1. SrCuZrS3 (Cmcm): ML-DFT (r2SCAN) lowest Drude plasma frequency 0.87 eV
2. Cu3Au4Zn (I4/mmm): ML-DFT (r2SCAN) volume-specific absorption cross-section σ_abs/V of a small sphere in H₂O (700–1350 nm) 0.88 μm²/μm³